Learned estimates of DFT results for materials that may not exist:

Within ML-r²SCAN, Ca4Ir6O19 (space group I23) is found to have a zero-point energy of 66 meV/atom. CrTl₃F₆ (space group R3̄c, no. 167) was studied in ML-r2SCAN+U shifted to the HSE06 gap, where its optical birefringence (λ → ∞) equals 0.019. Within ML-r2SCAN+rVV10 and r2SCAN, GeTe2 (space group P-1) is found to have a centre of the most intense infrared absorption band of 183 cm^-1. InMg₂PdSr (space group Imm2, no. 44) was studied in ML-r²SCAN, where its unscreened free-carrier plasma energy ħω_p equals 5.4 eV. N on O's site in BiOF (space group R-3m) was studied in ML-r2SCAN with HSE06 band edges (remark: further charges may be stable), where its transition level ε(0/-) measured down from the CBM equals 2.9 eV. Within ML-r2SCAN+rVV10 shifted to the HSE06 gap, Zn4Ag8Ge4Te4Se3S9 (space group Cm) is found to have a Δn(589 nm) of 0.25. Within ML-r2SCAN+rVV10, Sr2BiAs (space group Cmcm) is found to have a minimum unscreened ħω_p over polarizations of 0.6 eV. Ir₃ScMg₂ (space group Cmmm, no. 65) was studied in ML-r²SCAN, where its ρ_calc equals 12 g/cm^3.